Machine-learning estimates, not calculations

- tetragonal YSi2 (001) deposited on Sr2ZnN2 (001): ML-estimated r2SCAN+rVV10 (remark: this method failed a lab check: work of separation) work of interfacial separation 1.83 J/m^2